Properties predicted by machine learning for real and hypothetical materials (not calculations)

[ML-r²SCAN+U and HSE06] CrAlSc₂O₆ [R3]: maximum shear piezoelectric response d_shear = 8 pC/N
[ML-r²SCAN and HSE06] Zn₃Ba₂Se₅ [I-4m2]: maximum shear piezoelectric response d_shear = 7 pC/N
[ML-r²SCAN+U and HSE06] HoLuMgMnO6 [R3]: maximum shear piezoelectric response d_shear = 5 pC/N
[ML-DFT (r2SCAN)] BaZnHf2O7 [Ama2]: maximum shear piezoelectric response d_shear = 12 pC/N
[ML-r²SCAN+rVV10 and r²SCAN] CuSbCl₄ [Pna2₁]: maximum shear piezoelectric response d_shear = 24 pC/N
[ML-DFT (r2SCAN)] CuInCl4 [P-42c]: maximum shear piezoelectric response d_shear = 22 pC/N
[ML-r²SCAN+U and HSE06] Mn₂K₃F₇ [P2₁]: maximum shear piezoelectric response d_shear = 6 pC/N
[ML-DFT (r2SCAN)] Sb₄Ge₃O₁₂ [I-43d]: maximum shear piezoelectric response d_shear = 1.8 pC/N
[ML-DFT (r2SCAN)] In₄Ca₃O₉ [Cmm2]: maximum shear piezoelectric response d_shear = 11 pC/N
[ML-DFT (r2SCAN)] Zn₂GeS₄ [I-42m]: maximum shear piezoelectric response d_shear = 5 pC/N
[ML-r²SCAN+U and HSE06] CrZnSeH₅ [P6₃mc]: maximum shear piezoelectric response d_shear = 5 pC/N
[ML-r²SCAN+rVV10 and r²SCAN] Ag2SnTeS2 [Imm2]: maximum shear piezoelectric response d_shear = 17 pC/N